Output of a DFT surrogate:

ML-r²SCAN+U gives a (0001)-oriented surface of magnesium vanadium oxide (Mg8VO9) (P-31m) (from the bulk band edges) an ionization potential of 3.80 eV.
ML-r²SCAN+rVV10 with HSE06 band edges predicts that the SrCl2(111) (Fm-3m)/RbNdS2(10-14) (R-3m) heterointerface (remark: 4f levels left out) has a VBO (SrCl2 − RbNdS2) of -2.16 eV.
ML-r²SCANh predicts that hafnium molybdenum oxide (Hf2MoO5) (P-1) has an ε∞ of 5.59.
ML-RPBE gives the (011) surface of MgSi2O5 (Cmcm) an energy of sulfur adsorption with the revised Perdew–Burke–Ernzerhof (RPBE) functional of 1.02 eV.
ML-r²SCAN+rVV10 with HSE06 band edges predicts that Al(111) (Fm-3m)/CuAlSe2(103) (I-42d) (remark: this method failed a lab check) has an electron injection barrier of 1.17 eV.
ML-r²SCAN gives the (11-2) surface of Ba2Mg3O5 (C2/m) (from the bulk band edges) an ionization potential of 4.07 eV.
ML-r²SCAN predicts that a-Nb0.46Hf0.27Al0.27O2.095 (remark: a learned potential made the glass) has a low-frequency dielectric constant of 17.0.
ML-r²SCAN gives intermetallic BaPt2Bi2 (P4/nmm) a plasma frequency of 3.91 eV.
ML-r²SCAN+rVV10 predicts that C12H20Cl2ORuS (P-1) has a predicted electronic band gap of 2.71 eV.
ML-r²SCAN predicts that amorphous Te51Pb27Ni12Si10 oxide (remark: a learned potential made the glass) has a low-frequency dielectric constant of 18.4.
ML-r²SCAN+rVV10 with HSE06 band edges predicts that Pnma Sb2S3(100) on Pca21 HfO2(110) has a VBO (Sb2S3 − HfO2) of 2.04 eV.
ML-r²SCAN+rVV10 gives ordered GaTe0.5Se2.5 (P1) a shear modulus of 13.9 GPa.
ML-r²SCAN gives Ni and Pt on each other's sites in La3Ni2Pt2Ge4 (Immm) (charge: 0) a ΔE for site exchange of a nearby atom pair of 0.21 eV.
ML-r²SCAN+rVV10 with HSE06 band edges predicts that the NaBr(100) (Fm-3m)/BaZnOS(011) (Cmcm) heterointerface has a VBO (NaBr − BaZnOS) of -1.81 eV.
ML-r²SCAN gives intermetallic BaZn2Sn2 (I4/mmm) a predicted electronic band gap of 0.00 eV.
ML-r²SCAN predicts that Al1 O4 Si1 Tl1 (Cmcm) has an average lattice thermal conductivity κL at 300 K without isotope scattering (Boltzmann transport equation, r2SCAN) of 2.50 W/m-K.